Compound, Space group, Case, Method, Surface energy [J/m2]
In4SbP3, I-42m, (110) face, ML-r²SCAN+rVV10, 0.72